# Surrogate-model predictions for materials that may not exist (not first-principles results)

We ran ML-r2SCAN on the (11-20) surface of BiInO3 (P63cm) and found that its surface energy is 0.58 J/m².
We ran ML-r2SCAN on the lithium titanium oxide LiTi₂O₄ (Fd3̄m) and found that its estimated bandgap is 0.00 eV.